Machine-learning estimates, not calculations

monoclinic HfO2 (P21/c), P on Hf's site next to interstitial F
functional: ML-predicted HSE06
remark: shallow levels aren't counted
E(0/2-) - E_VBM: 4.3 eV